ML-r2SCAN meta-GGA predicts that TiSnBiSbO$_8$ in P312, no. 149 has a cohesive energy E$_c$ of 5.01 eV atom⁻¹.

ML-r2SCAN meta-GGA predicts that Ta3Ti2Mn2Al9 in P4/nmm has an intensity reflection coefficient at 650 nm of 55.7 %.

ML-r2SCAN meta-GGA predicts that intermetallic Zr$_6$Fe$_2$Au in Immm, no. 71 has an unscreened Drude plasma energy of 2.01 eV.

ML-r2SCAN meta-GGA predicts that intermetallic Cu$_4$Zr$_5$ in I-42m, no. 121 has an imaginary dielectric function ε$_2$ (interband only) at 3 eV of 13.3.